Surrogate-model predictions

{"formula": "cubic ScPt(110)/cubic Mg2Sn(111) interface", "xc": "ML-r2SCAN+rVV10", "remark": "this method failed a lab check: work of separation", "interface separation energy [J/m²]": 1.38}
{"formula": "V(110)/Sr-terminated SrVO3(001) interface", "xc": "ML-r2SCAN+rVV10", "remark": "this method has passed no lab check, and failed one on pairs that react", "work of interfacial separation per unit area [J/m²]": 1.68}
{"formula": "I-4 Ti3Ge(101) on P63/mmc Ti(10-11)", "xc": "ML-r2SCAN+rVV10", "interface separation energy [J/m²]": 3.91}
{"formula": "fcc Pb(111)/tetragonal MgSiAs2(001) interface", "xc": "ML-r2SCAN+rVV10", "remark": "this method failed a lab check: work of separation", "interface separation energy [J/m²]": 0.92}
{"formula": "I4/mcm Zr2Ni(101) on I-42d AgAlS2(101)", "xc": "ML-r2SCAN+rVV10", "remark": "this method failed a lab check: work of separation", "interface separation energy [J/m²]": 2.63}
{"formula": "Pnma PtSi(100) on P-3m1 TiSe2(0001)", "xc": "ML-r2SCAN+rVV10", "interface separation energy [J/m²]": 0.86}
{"formula": "R32 Ni3Se2(01-12) on P21 Te2O5(001)", "xc": "ML-r2SCAN+rVV10", "remark": "this method failed a lab check: work of separation", "interface separation energy [J/m²]": 0.54}
{"formula": "hexagonal Cr2AlC(0001)/orthorhombic CrB(021) interface", "xc": "ML-r2SCAN+rVV10", "interface separation energy [J/m²]": 6.34}
{"formula": "CsCl-type HoHg(100)/orthorhombic Bi2TeO6(010) interface", "xc": "ML-r2SCAN+rVV10", "remark": "this method failed a lab check: work of separation", "interface separation energy [J/m²]": 5.3}
{"formula": "Fm-3m K2PdCl6(111) on P63/mmc K3P(10-10)", "xc": "ML-r2SCAN+rVV10", "interface separation energy [J/m²]": 1.34}
{"formula": "cubic InAs(100)/δ-ZnCl2(010) interface", "xc": "ML-r2SCAN+rVV10", "interface separation energy [J/m²]": 0.91}
{"formula": "K(110)/MoB2(10−14) interface", "xc": "ML-r2SCAN+rVV10", "remark": "this method has passed no lab check, and failed one on pairs that react", "work of interfacial separation per unit area [J/m²]": 1.3}